Estimated by a model fitted to DFT

[ML-predicted HSE06] monoclinic HfO2 (P21/c), Nb atom occupying a Hf site next to Ti substituting for Hf (remark: shallow levels aren't counted): transition level for +2/+1 relative to the VBM = 0.13 eV
[estimated HSE06] diamond, P on the C sublattice and Bi on the C sublattice on neighbouring sites (remark: shallow levels aren't counted): (+1/0) level measured from the valence band maximum = 2.13 eV